ML estimates for materials that may not exist (not first-principles results).

| Compound | Space group | Method | Imaginary part of the dielectric constant due to interband transitions at 5 eV |
|---|---|---|---|
| Hf5Sn2C3 | R-3m, rhombohedral | ML-r2SCAN meta-GGA | 9.6 |